Ag2O9Ti4 in C2/m, N at the O position
functional: ML-HSE06
remark: further charges may be stable
(+1/0) donor level above the valence band: 0.35 eV